Approximate values from a learned model.

Within ML-r2SCAN, ZnRe2N4 (Pnnm, no. 58) is found to have a direction-averaged coefficient of linear thermal expansion (CLTE) at 300 K of 5 ×10⁻⁶ K⁻¹.
Hf3PdAl2 (Fd-3m, no. 227) was studied in ML-r2SCAN+rVV10, where its direction-averaged coefficient of linear thermal expansion (CLTE) at 300 K equals 8 ×10⁻⁶ K⁻¹.